Machine-learning estimates, not calculations

monoclinic HfO2 [P21/c], Se_O-Ti_Hf pair
functional: ML-estimated HSE06
remark: shallow levels aren't counted
transition level above valence band (0/-1): 3.83 eV